Estimated by a model fitted to DFT

crystal  symmetry  system  functional  remark  (2+/+) defect level above the top of the valence band [eV]
theta-Al2O3  C2/m  N–Co defect pair (N_i–Co_i)  surrogate DFT-HSE06  shallow levels aren't counted  1.72